* tetragonal CaGa₂Te₄ (space group I422): ML-DFT-r2SCAN elastic shear modulus 15.7 GPa
* Cd2GeTe4 (space group Pmn21), (110) surface: ML-r²SCAN+rVV10 ionisation energy 5.32 eV
* a-Cu₃₇Ge₃₄N₂₁Si₈ (ρ = 2.586 g/cm³): ML-r²SCAN+rVV10 (remark: a learned potential made the glass) E 124 GPa
* amorphous Sn73In19Al8 oxide: ML-r²SCAN+rVV10 (remark: a learned potential made the glass) density 6.46 g/cc
* ZnNi5 (space group P6/mmm), (10-10) surface: ML-DFT-r2SCAN E_surf 2.06 J m⁻²
* C22H20N6NiS4 (space group P-1): ML-r²SCAN+rVV10 conduction-band effective mass 8.3 m_e
* PdCu₃ on 3C-SiC(001): ML-r²SCAN with HSE06 band edges (remark: this method failed a lab check) electron injection barrier 0.67 eV
* CaTe3 (space group Cmcm): ML-DFT-HSE06 predicted energy gap 0.00 eV